Estimated by a model fitted to DFT

We ran estimated r2SCAN on K migration by the vacancy mechanism in SiC [F-43m] (3C, on C's site, paired with a vacancy of C, charge -2) and found that its hopping barrier for long-range diffusion is 4.47 eV.
When Mo atom at an interstitial site, q = +3 in In2O3 [Ia-3] (bixbyite) is calculated with estimated r2SCAN, the rate-limiting migration barrier is 1.64 eV.
When Ti-site Mn with an adjacent Ti vacancy [-1] in rutile TiO2 is calculated with estimated r2SCAN, the migration barrier is 1.95 eV.
We ran ML-estimated r2SCAN on migration of interstitial hafnium in Ga2O3 [C2/m] (β-phase, charge +2) and found that its long-range migration barrier is 1.87 eV.
We ran estimated HSE06 on vacancy-mediated chlorine diffusion in BN [P63/mmc] (hexagonal, on N's site, paired with a vacancy of N, charge +1) and found that its activation energy for migration is 5.94 eV.
When interstitial Sn atoms with charge +2 in zinc-blende ZnTe is calculated with ML-estimated r2SCAN, the migration enthalpy is 1.04 eV.
We ran ML-HSE06 on N(i) in charge state -1 in InP [F-43m] (zinc-blende) and found that its energy barrier for diffusion (excluding formation) is 1.66 eV.
When Nb interstitial [0] in GeO2 [P3121] (α-quartz) is calculated with ML-predicted HSE06, the migration barrier is 0.95 eV.